non-crystalline In–Ge–Te–S (44 at.% In, 10 at.% Ge, 31 at.% Te and 15 at.% S) / ML-r²SCAN+rVV10 (remark: a learned potential made the glass) / ρ: 5.7 g/cm³
amorphous Ta75Ti13La12 oxide / ML-r²SCAN+rVV10 (remark: a learned potential made the glass) / ρ: 7.1 g/cm³
amorphous Si62Mg38 oxynitride with 11% N / ML-r²SCAN+rVV10 (remark: a learned potential made the glass) / ρ: 2.7 g/cm³
amorphous Zn54Al21In17Sn8 oxide / ML-r²SCAN+rVV10 (remark: a learned potential made the glass) / ρ: 5.4 g/cm³
non-crystalline Ge–Te–Se (10 at.% Ge, 6 at.% Te and 84 at.% Se) / ML-r²SCAN+rVV10 (remark: a learned potential made the glass) / ρ: 4.3 g/cm³
amorphous Hf23Zr55S22 / ML-r²SCAN+rVV10 (remark: a learned potential made the glass) / ρ: 7.9 g/cm³
non-crystalline tellurium aluminum titanium boron oxide (Al/(Te+Al+Ti+B) = 0.19, Ti/(Te+Al+Ti+B) = 0.09, B/(Te+Al+Ti+B) = 0.05) / ML-r²SCAN+rVV10 (remark: a learned potential made the glass) / ρ: 4.9 g/cm³
non-crystalline Nb–As–Se–S (43 at.% Nb, 26 at.% As, 9 at.% Se and 22 at.% S) / ML-r²SCAN+rVV10 (remark: a learned potential made the glass) / ρ: 6.0 g/cm³
a-Co–Fe–B–P (51 at.% Co, 39 at.% Fe, 4 at.% B and 6 at.% P) / ML-r2SCAN (remark: a learned potential made the glass) / ρ: 8.0 g/cm³
non-crystalline Ge–Te–Se (14 at.% Ge, 65 at.% Te and 21 at.% Se) / ML-r²SCAN+rVV10 (remark: a learned potential made the glass) / ρ: 5.2 g/cm³
non-crystalline Sr–Sb–Te (21 at.% Sr, 13 at.% Sb and 66 at.% Te) / ML-r²SCAN+rVV10 (remark: a learned potential made the glass) / ρ: 5.4 g/cm³
amorphous B81Co19 oxide / ML-r²SCAN+rVV10 (remark: a learned potential made the glass) / ρ: 2.4 g/cm³
a-Ni–Ti–B (63 at.% Ni, 18 at.% Ti and 19 at.% B) / ML-r2SCAN (remark: a learned potential made the glass) / ρ: 7.5 g/cm³
amorphous La58Ti30Al12 oxide / ML-r²SCAN+rVV10 (remark: a learned potential made the glass) / ρ: 5.4 g/cm³
amorphous Si47Ba34Ta14La5 oxide / ML-r²SCAN+rVV10 (remark: a learned potential made the glass) / ρ: 4.6 g/cm³
non-crystalline lutetium phosphorus hafnium oxide (P/(Lu+P+Hf) = 0.09, Hf/(Lu+P+Hf) = 0.03) / ML-r²SCAN+rVV10 (remark: a learned potential made the glass) / ρ: 8.7 g/cm³